{"compound": "Bi3CsMn4Te6", "space_group": "P-1, #2", "method": "ML-HSE06 hybrid DFT", "predicted least direct gap with spin-orbit coupling [eV]": 0.9}